Formula & Space group & Theory & Result \\
\hline
Ca5Pr4Al5 & Cm, #8 & ML-DFT-r2SCAN & interband ε2 (1.25 eV) 29.3 \\
KPt2S3 & R-3m, #166 & ML-r²SCAN, of the electrons alone, at long wavelengths & birefringence 1.079 \\
SrCu5Si7 & Imm2, #44 & ML-DFT-r2SCAN & Debye temperature 446 K \\
Li2HgGeTeS3 & Fmm2, #42 & ML-r²SCAN+rVV10 & Debye temperature of the mean phonon frequency 400 K \\
Pt3IrSb8 & C2/m, #12 & ML-r²SCAN+rVV10 & least unscreened plasma energy over polarisations 2.87 eV \\
cubic ZnS(110)/cubic TiRu(100) stack & - & ML-r²SCAN+rVV10 & shortest distance across 2.35 Å \\
PtCu2Mg3 & P4/mmm, #123 & ML-DFT-r2SCAN & density 7.19 g/cm³ \\
Sr2Au2O & C2/c, #15 & ML-DFT-r2SCAN & absorption of a small sphere in water (700 to 1350 nm) 8.18 μm²/μm³ \\
SrRu4As2 & P-3m1, #164 & ML-DFT-r2SCAN & reflectance (650 nm) 53.4 % \\
Sc3Co2Ge6B3Ir4 & P2_1/m, #11 & ML-DFT-r2SCAN & reflectance (450 nm) 46.0 % \\
Sr2Pd5Ga4 & Fmmm, #69 & ML-DFT-r2SCAN & mean sound speed 2.42 km/s \\
Pt2MoPdB3 & Cmcm, #63 & ML-DFT-r2SCAN & cohesive energy 5.98 eV/atom \\